Estimated by a model fitted to DFT

crystal, method, remark, ideal work of separation [J/m^2]
Pmc21 AlInN2(010) [wurtzite (10-10)] on Pna21 MgGeN2(100), ML-estimated r2SCAN+rVV10, -, 3.72
Fd-3m YRh2(111) on Pnma NdGaO3(110), ML-estimated r2SCAN+rVV10, this method failed a lab check: work of separation, 2.56
film of Mo2C(101) on Th(110), ML-estimated r2SCAN+rVV10, -, 3.72
film of TiB(001) on CaNb2O4(100), ML-estimated r2SCAN+rVV10, this method failed a lab check: work of separation, 2.72
film of Cu3Sn(100) on Au(111), ML-estimated r2SCAN+rVV10, -, 2.04
film of Tl2PtCl6(110) on Ca3SnO(110), ML-estimated r2SCAN+rVV10, -, 1.82
P63/mmc Be(0001) on Im-3m K(111), ML-estimated r2SCAN+rVV10, -, 1.18
film of Cr(110) on AgInSe2(110), ML-estimated r2SCAN+rVV10, this method failed a lab check: work of separation, 2.13